Estimated by a model fitted to DFT

## GaP (space group F-43m), Ga-site La with an adjacent Ga vacancy, q = -3, zinc-blende
ML-r2SCAN results
migration barrier: 2.5 eV

## Si (space group Fd-3m), H_Si with a neighbouring V_Si with charge -1, diamond-cubic
ML-HSE06 results
migration barrier: 1.61 eV

## Al2O3 (space group C2/m), Ta migration by the interstitial mechanism, θ-phase, charge +3
surrogate HSE06 results
migration barrier: 1.8 eV

## 4H-SiC (space group P63mc), single C vacancy next to an interstitial Fe atom
estimated HSE06 results
binding energy (positive if they attract) (v_C(0) + Fe_i(0) → v_C–Fe_i(0)): 2.86 eV

## anatase TiO2, extra Cr atom between lattice sites adjacent to an extra Na atom between lattice sites
ML-estimated HSE06 results
remark: shallow levels aren't counted
energy of the +4/+3 transition above the valence band top: 2.04 eV

## monoclinic HfO2, N_O-Sn_Hf complex
estimated HSE06 results
binding energy (positive if they attract) (Fermi level at mid-gap): 0.3 eV

## ZrO2 (space group P42/nmc), Ru in interstitial configuration [+4], tetragonal
estimated HSE06 results
energy barrier for diffusion (excluding formation): 2.72 eV

## bixbyite In2O3, nearest-neighbour pair of the Ca_In substitutional defect and Fe at an interstitial site
ML-predicted HSE06 results
binding energy, neutral complex from neutral partners: 2.68 eV

## bulk 2H-WS2, single O atom replacing S adjacent to interstitial Na
ML-HSE06 results
binding energy (Fermi level at the conduction band's bottom): 0.06 eV

## InGaZnO4 (space group P2/m), first-neighbour pair formed by Nb on the Zn sublattice and one Zr atom in place of a host Zn atom, an ordered alloy
ML-predicted HSE06 results
binding energy (Fermi level at mid-gap): -1.41 eV

## 2H-MoS2 (space group P63/mmc), first-neighbour pair formed by the S vacancy and the N-on-S substitution
ML-HSE06 results
binding energy (positive if they attract) (N_S(-1) + v_S(-1) → N_S–v_S(-2)): -0.07 eV